Estimated by a model fitted to DFT

Crystal & Functional & Work of separation [J/m2] \\
\hline
film of Ti₂O₃(0001) (R3̄c) on Sc₂C(0001) (P3̄m1) & estimated r²SCAN+rVV10 & 1.73 \\
film of LiC(011) (Immm) on ThOTe(001) (P4/nmm) & estimated r²SCAN+rVV10 & 0.29 \\
film of NbGe₂(101̄1) (P6₂22) on MnPt(001) (P4/mmm) & estimated r²SCAN+rVV10 & 3.25 \\
film of SrHfO₃(001) (Pnma) on Si₃N₄(101̄0) (P31c) & estimated r²SCAN+rVV10 & 3.67 \\